Q: What does ML-r²SCAN+rVV10 give for Pt(111) on TaN(10−11) (ε-TaN structure) (remark: this method failed a lab check)?
A: The θc is 21 °.

Task: estimate the ML-r²SCAN+rVV10 result for aluminum(111) deposited on scandium oxide (110) (remark: this method failed a lab check).
Answer: θc 88 °

Q: What does ML-r²SCAN+rVV10 give for chromium(110) deposited on dinickel boride (112) (remark: this method failed a lab check)?
A: The θc is 64 °.

Q: What does ML-r²SCAN+rVV10 give for Os(0001) on Mg-ended KMgF3(001) (cubic perovskite structure) (remark: this method failed a lab check)?
A: The θc is 147 °.